Surrogate-model predictions

- SrNb4O6(001) [P4/mmm]/barium orthoplumbate (001) [I4/mmm] interface: ML-predicted r2SCAN+rVV10 (remark: this method failed a lab check: work of separation) work of separation (WoS) 2.72 J m-2
- Pm-3n W(111) on Fm-3m LaH2(111): ML-predicted r2SCAN+rVV10 work of separation (WoS) 3.15 J m-2
- manganese antimonide (10-10) [P6_3/mmc]/platinum ditelluride (0001) [P-3m1] interface: ML-predicted r2SCAN+rVV10 work of separation (WoS) 0.46 J m-2
- R-3m PdCoO2(01-12) on Pnma GeSe(100): ML-predicted r2SCAN+rVV10 (remark: this method failed a lab check: work of separation) work of separation (WoS) 0.89 J m-2